Predictions of a model fitted to DFT (not simulated directly).

MoNi4 deposited on CdS(0001) / ML-r²SCAN with HSE06 band edges (remark: this method failed a lab check) / electron injection barrier 0.1 eV